Estimated by a model fitted to DFT

P-3m1 CaMg2Bi2(0001) covered by P63/mmc Ti2AlC(0001)
functional: ML-estimated r2SCAN+rVV10
remark: this method failed a lab check: work of separation
work of separation: 2.3 J m-2

R-3m Ba2NF(10-14) covered by Amm2 BaTiO3(100)
functional: ML-estimated r2SCAN+rVV10
work of separation: 3.1 J m-2

Pb(111) on a Sr-ended SrZrO3(101) substrate
functional: ML-estimated r2SCAN+rVV10
remark: this method failed a lab check: a work of adhesion's change between two substrates
work of separation: 0.6 J m-2

Pnma Sr2Si(100) covered by P2/c InNbO4(010)
functional: ML-estimated r2SCAN+rVV10
work of separation: 1.4 J m-2

P-3m1 CaO2H2(0001) covered by P63/mmc Mg(0001)
functional: ML-estimated r2SCAN+rVV10
remark: this method failed a lab check: work of separation
work of separation: 0.2 J m-2

I-42d CaGeN2(110) covered by Pnma Cd2GeAs4(001)
functional: ML-estimated r2SCAN+rVV10
work of separation: 0.9 J m-2

Fddd TiGe2(001) covered by P63/mmc La(0001)
functional: ML-estimated r2SCAN+rVV10
work of separation: 2.5 J m-2

P-31m Ta2N(0001) on Fm-3m ScB12(111)
functional: ML-estimated r2SCAN+rVV10
work of separation: 8.9 J m-2

Cmc21 MoP2(010) covered by Fd-3m TiW(100) [bcc (100)]
functional: ML-estimated r2SCAN+rVV10
work of separation: 4.5 J m-2

Pm-3m TbHg(111) on Pm-3m HfRu(110)
functional: ML-estimated r2SCAN+rVV10
work of separation: 3 J m-2

I41/a CaZnF4(112) covered by P2/c LuTaO4(010)
functional: ML-estimated r2SCAN+rVV10
work of separation: 1.3 J m-2

P63/mmc TlInS2(0001) covered by I4/mcm Nb5Ge3(211)
functional: ML-estimated r2SCAN+rVV10
remark: this method failed a lab check: work of separation
work of separation: 1.2 J m-2